Values estimated by a neural network for materials that may not exist (not calculations).

With ML-r2SCAN+rVV10, we obtain for amorphous Sb86Ga14 oxide (remark: a learned potential made the glass) a Young's modulus of 81 GPa.

With ML-r2SCAN+rVV10, we obtain for amorphous Mg65Pb35 oxide (remark: a learned potential made the glass) a Young's modulus of 65 GPa.

With ML-r2SCAN+rVV10, we obtain for amorphous Al0.64Ti0.32Nb0.04O1.7 (remark: a learned potential made the glass) a Young's modulus of 146 GPa.

With ML-r2SCAN+rVV10, we obtain for amorphous Si0.59Al0.28Zn0.13O1.73 (remark: a learned potential made the glass) a Young's modulus of 77 GPa.

Calculations on amorphous B0.57Hf0.43O1.71 with ML-r2SCAN+rVV10 (remark: a learned potential made the glass) yield a Young's modulus of 87 GPa.

Calculations on amorphous Ca0.55Ge0.45O1.45 with ML-r2SCAN+rVV10 (remark: a learned potential made the glass) yield a Young's modulus of 70 GPa.

With ML-r2SCAN+rVV10, we obtain for amorphous Sb12Te71S17 (remark: a learned potential made the glass) a Young's modulus of 19.3 GPa.

With ML-r2SCAN+rVV10, we obtain for amorphous Ga0.6Si0.21Sn0.19O1.7 (remark: a learned potential made the glass) a Young's modulus of 104 GPa.